Machine-learning estimates, not calculations

ML-predicted r²SCAN+rVV10 predicts that orthorhombic Ag3Sn(100)/monoclinic Pt6Si5(001) has a work of separation (WoS) of 2.42 J/m^2.
ML-predicted r²SCAN+rVV10 gives orthorhombic PtGe(001)/D03 LaMg3(100) a work of separation (WoS) of 2.69 J/m^2.